Ac2ScAlO6 in R-3, migration of the Al interstitial, ion charge: 1, path: the easiest
functional: ML-r²SCAN on a learned potential's paths
migration energy barrier: 0.88 eV

Hg3SmRhO6 in R-3c, O vacancy (V_O) diffusion, ion charge: -2, path: the easiest
functional: ML-HSE06 on a learned potential's paths
migration energy barrier: 1.01 eV

InP2 in P21/c, In migration by the vacancy mechanism, path: the easiest
functional: ML-r²SCAN on a learned potential's paths
migration energy barrier: 1.21 eV

Tl3TaTe4 in I-43m, migration of the Te interstitial, path: the easiest
functional: ML-r²SCAN+rVV10 on a learned potential's paths
migration energy barrier: 0.25 eV

BaYCuTeSe2 in Cmcm, migration of the Se interstitial, path: the easiest
functional: ML-r²SCAN+rVV10 on a learned potential's paths
migration energy barrier: 0.43 eV

Lu2HfAl in Fm-3m, Lu migration by the interstitial mechanism, path: the easiest
functional: ML-r²SCAN on a learned potential's paths
migration energy barrier: 0.28 eV

ZnTe in Pnma, Te vacancy (V_Te) diffusion, ion charge: 2, path: the easiest
functional: ML-r²SCAN+rVV10 on a learned potential's paths
migration energy barrier: 1.15 eV

Zn8TeSe7 in F-43m, Zn vacancy (V_Zn) diffusion, ion charge: 2, path: the easiest
functional: ML-r²SCAN on a learned potential's paths
migration energy barrier: 1.19 eV

LaCo2Si2 in I4/mmm, migration of the Co interstitial, path: the easiest
functional: ML-r²SCAN on a learned potential's paths
migration energy barrier: 1.27 eV

Li3GeTeSe2 in P2_1/c, Te vacancy (V_Te) diffusion, ion charge: 1, path: the easiest
functional: ML-HSE06 on a learned potential's paths
migration energy barrier: 0.87 eV

Ca2NpVO6 in P2_1/c, migration of the vanadium interstitial, ion charge: 2, path: the easiest
functional: ML-r²SCAN on a learned potential's paths
migration energy barrier: 1.15 eV

KInSe2 in I-42d, migration of the K interstitial, ion charge: 1, path: the easiest
functional: ML-HSE06 on a learned potential's paths
migration energy barrier: 0.14 eV

Ti2GeSi in P2_1/m, Ge vacancy (V_Ge) diffusion, path: the easiest
functional: ML-r²SCAN on a learned potential's paths
migration energy barrier: 0.72 eV

KC6O3NF2Tc2 in P-1, K vacancy (V_K) diffusion, ion charge: 1, path: the easiest
functional: ML-HSE06 on a learned potential's paths
migration energy barrier: 0.71 eV

CaMg2MoO6 in R3, O vacancy (V_O) diffusion, ion charge: -2, path: the easiest
functional: ML-HSE06 on a learned potential's paths
migration energy barrier: 0.96 eV

Zn4Te3S in Pmn2_1, S vacancy (V_S) diffusion, ion charge: -2, path: the easiest
functional: ML-HSE06 on a learned potential's paths
migration energy barrier: 1.74 eV

GeS in Pnma, Ge vacancy (V_Ge) diffusion, ion charge: 2, path: the easiest
functional: ML-HSE06 on a learned potential's paths
migration energy barrier: 0.88 eV

CsLiAc2S4 in Cmcm, migration of the Li interstitial, ion charge: 2, path: the easiest
functional: ML-HSE06 on a learned potential's paths
migration energy barrier: 0.61 eV

Zn in Fm-3m, migration of the Zn interstitial, path: the easiest
functional: ML-r²SCAN on a learned potential's paths
migration energy barrier: 0.01 eV

CuFeO2 in P3m1, Fe vacancy (V_Fe) diffusion, ion charge: 2, path: the easiest
functional: ML-HSE06 on a learned potential's paths
migration energy barrier: 0.92 eV

Zr6Mn3O2 in C2/m, migration of the O interstitial, path: the easiest
functional: ML-r²SCAN on a learned potential's paths
migration energy barrier: 1.80 eV

MgNb2O6 in C2/c, Mg migration by the interstitial mechanism, charge: 2, path: the easiest
functional: ML-HSE06 on a learned potential's paths
migration energy barrier: 1.34 eV

Mg3Sn6O11 in P-3m1, Mg vacancy (V_Mg) diffusion, ion charge: 2, path: the easiest
functional: ML-HSE06 on a learned potential's paths
migration energy barrier: 1.55 eV

Ti7NbN8 in Fm-3m, N vacancy (V_N) diffusion, path: the easiest
functional: ML-r²SCAN on a learned potential's paths
migration energy barrier: 3.33 eV